compound; space group; theory; colour CIELAB (L*)
YSiGeSe2; I4/mmm; ML-r²SCAN; 69.4
Rh5Ir2Pt5; C2/m, no. 12; ML-r²SCAN; 91.3
HfNiCu; Cmcm; ML-r²SCAN; 77.1
Ba3Y3Zn12Ga10Ag8; P3m1, no. 156; ML-r²SCAN; 82.1
Nb6Co10Ir5Au3; R3m, no. 160; ML-r²SCAN; 80.9
Nb2RuBa4; C2/m, no. 12; ML-r²SCAN; 74.7
ordered Mg0.5Cd0.5Cu2; F-43m, no. 216; ML-r²SCAN; 86.7
Sc5PtGa4; P4/mmm, no. 123; ML-r²SCAN; 80.1